{"formula": "monoclinic Sr23RhB4O32", "sg": "Cm, No. 8", "xc": "ML-DFT (r2SCAN)", "predicted Eg [eV]": 0.66}